| Compound | Symmetry | System | Functional | Remark | Result |
|---|---|---|---|---|---|
| Sr0.5Pb0.5Hf0.25Ti0.75O3–Ag0.5K0.5NbO3 heterointerface grown on AgNbO3(001) | - | - | an ML model of a dielectric-dependent hybrid + SOC | this method failed a lab check | hole barrier from the first layer into the second 0.57 eV |
| monoclinic Fe5O8 | C2/m, #12 | (100) surface plane | ML-r²SCAN | - | ionization energy 5.10 eV |
| β-Ga1.25Al0.75O3–β-AlGaO3 heterointerface grown on β-Al0.75In0.25GaO3(−201) | - | - | an ML model of a dielectric-dependent hybrid + SOC | this method failed a lab check | electron barrier from the first layer into the second 0.25 eV |
| monoclinic Cu2FeGaS4 | P2_1, #4 | - | ML-GW (G0W0 from HSE06) | - | predicted band gap 1.40 eV |
| K2PbO2 | P-1 | (001) surface, from the bulk band edges | ML-r²SCAN | - | ionization energy 3.26 eV |
| orthorhombic ordered Zn0.75Mg0.25Te | Aem2, #39 | neutral vacant Te site, Te-rich conditions | ML-r²SCAN+rVV10 | - | formation energy 3.47 eV |
| monoclinic ordered Al2.5Ga2.5Te3P3 | Pm, #6 | - | ML-r²SCAN+rVV10 | - | shear modulus 34.0 GPa |
| monoclinic Pt31GeS32 | Cm, #8 | (131) surface plane | ML-rev-vdW-DF2 | - | work function 5.47 eV |